# Learned estimates of DFT results for known or invented materials (not first-principles results)

formula	space group	case	method	remark	result
amorphous GeSbTe (atomic ratio Ge:Sb:Te = 47:20:33)	-	-	ML-r2SCAN with HSE06's shift	a learned potential made the glass; this method failed a lab check	predicted Tauc gap 0.3 eV
Ba3Al2Si3O12	Ia-3d	K on Ba's site	ML-DFT-HSE06	further charges may be stable	transition level above valence band (0/-1) 0.6 eV
KHC$_5$O$_4$S$_2$	P2$_1$/c	-	ML-r2SCAN+rVV10	-	shear modulus 8 GPa
In0.1875Al0.0625Ga0.75As/AlAs0.75P0.25 on GaAs(001)	-	-	ML-HSE06 + spin-orbit coupling	this method failed a lab check	electron barrier from the first layer into the second 0.1 eV
zinc orthophosphate(0001) slab	R$\bar{3}$m	-	ML-r2SCAN+rVV10	-	ionization potential 6.7 eV
BAl$_3$As$_4$	P$\bar{4}$3m	temperature: 300	ML-DFT-r2SCAN	-	mean lattice thermal conductivity with one isotope of each element at 300 K by the Boltzmann equation in r2SCAN 67 W/(m K)
Ga(010) on Zr-ended SrZrO3(010) (orthorhombic perovskite structure)	-	-	ML-r2SCAN+rVV10 with HSE06 band edges	-	electron barrier 1.8 eV
Pnma Ir$_2$Si(001) on Pmc2$_1$ ScAlN$_2$(010) [wurtzite (10-10)]	-	-	ML-r2SCAN+rVV10	this method failed a lab check	work of separation 2.8 J/m²
Cu₂WMoO₈	C2/m	-	ML-DFT-r2SCAN	-	electronic permittivity 6.2
La3Ru on amorphous ZrO2	-	-	ML-DFT-r2SCAN	a learned potential made the glass	unrelaxed work of separation 3.5 J/m²
amorphous Ge69Lu17Si14 oxide	-	-	ML-r2SCAN+rVV10	a learned potential made the glass	formation energy -2.2 eV/atom
Pd2Hg5	P4/mbm	(221) surface	an ML model of the study of adsorption in HSE06+D4 (starting from r2SCAN's structures)	-	adsorption energy of O by HSE06+D4 2.0 eV
Ni$_9$Hf$_2$SrGe$_4$	Pnma	-	ML-DFT-r2SCAN	-	predicted band gap 0.0 eV
NiVTe$_5$	Cmcm	-	ML-r2SCAN+rVV10	-	bulk modulus 36 GPa
MnPt$_2$Hf	I4/mmm	-	ML-DFT-r2SCAN	-	predicted band gap 0.0 eV
I4/mmm Mn$_3$Ga(001) on Fm$\bar{3}$m Rb$_2$Se(111)	-	-	ML-r2SCAN+rVV10	this method failed a lab check	work of separation 0.4 J/m²